{"compound": "amorphous Ge5As33Te59S3 (at.%)", "method": "ML-r²SCAN+D3", "remark": "a learned potential made the glass", "estimated E_gap (excl. tail states) [eV]": 1.02}